Estimates, from a fitted model

For each compound: ML-estimated thermal expansion coefficient [10⁻⁶ K⁻¹]; ML-estimated bulk modulus [GPa]; ML-estimated melting point [kelvin]
LiYb(MoO4)2 8.9, 92, 1548
Y2Lu2Mn2PbO11 9.0, 169, 1887
K0.05Rb0.95LuO2 12.6, 91, 2136
Na2TiSiS5 18.7, 31.3, 1068
Si0.2B0.8 4.5, 169, 1860
Fe1.52Mo0.48 (#221) 9.5, 199, 1657
LaZnSiO4 8.3, 118, 1700
K6Ge2Se7 28.0, 17.4, 967